# Machine-learning estimates for known or invented materials (not simulated directly)

Task: estimate the ML model of a learned potential result for a-Se₅₆S₄₄.
Answer: density 3.21 g/cm³

Task: estimate the ML-r²SCAN+rVV10 result for PtAuTe₄ (P3̄).
Answer: plasma frequency 4.08 eV

Q: What does ML-r²SCAN+rVV10 give for K₂RbNpSe₄ (P2/m)?
A: The mean electron mass is 4.7 m_e.

Task: estimate the ML-r2SCAN result for LaGa₂N₃ (Cmc2₁) (remark: without LO-TO splitting).
Answer: top optical phonon 704 cm-1

Task: estimate the ML-HSE06+SOC result for the junction between InAs₁₋ₓPₓ (x = 0.875) and Hg₀.₁₈₇₅Zn₀.₆₈₇₅Mg₀.₁₂₅Se on a (001) GaAs substrate (remark: this method failed a lab check).
Answer: electron barrier from the first layer into the second -0.01 eV

Q: What does ML-HSE06+SOC give for In0.5Al0.5As/In0.6875Al0.3125As0.1875P0.8125 on InP(001) (remark: this method failed a lab check)?
A: The electron barrier from the first layer into the second is 0.10 eV.

Q: What does ML-r2SCAN give for Ba2C5O9(OH) (P21/c)?
A: The predicted band gap is 3.29 eV.

Task: estimate the ML-r²SCAN on a learned potential's paths result for Ge vacancy (V_Ge) diffusion in TiGe (Pnma) (path: the easiest).
Answer: migration barrier 0.61 eV

Task: estimate the ML-r²SCAN with HSE06 band edges result for a Ge dopant on a S site in AuAl₅S₈ (F4̄3m) (remark: further charges may be stable).
Answer: transition level above valence band (+1/0) 0.79 eV

Task: estimate the ML-r²SCAN+rVV10 with HSE06 band edges result for an Y₂BiO₂(001) contact to MgTe(112̄0), fit 3 (remark: this method failed a lab check).
Answer: electron barrier 1.06 eV

Task: estimate the ML-r2SCAN result for Mg₂BSbO₆ (R3).
Answer: static permittivity 9.0

Q: What does ML-HSE06+SOC give for AlAs0.375P0.625/Ga0.25Al0.75P on GaAs(110) (remark: this method failed a lab check)?
A: The hole barrier from the first layer into the second is 0.01 eV.

Task: estimate the ML-r²SCAN+rVV10 with HSE06 band edges result for a CaB₂O₄(101)/BaGeO₃(001) junction.
Answer: valence offset (film less substrate) -0.21 eV

Q: What does ML-r²SCAN+rVV10 with HSE06 band edges give for CoAl(110) on BaWO4(101) (scheelite structure)?
A: The electron barrier is 2.32 eV.

Task: estimate the ML-r²SCAN+rVV10 with HSE06 band edges result for a TiTe₂ contact to monolayer WSSe (S side down) (remark: this method failed a lab check).
Answer: electron barrier 0.96 eV

Q: What does ML-r²SCAN+rVV10 with HSE06 band edges give for a Pd(100) contact to monolayer GaSe (remark: this method failed a lab check)?
A: The electron barrier is 1.20 eV.